Within ML-r²SCAN, quasi-harmonic to first order, LaTa3N6 (P21/m) is found to have a mean linear thermal expansion at 300 K by r2SCAN of 9.5 10⁻⁶/K.
CaPd5 (P6/mmm, #191) was studied in ML-DFT-r2SCAN, where its resistivity at 300 K equals 19.9 μΩ cm.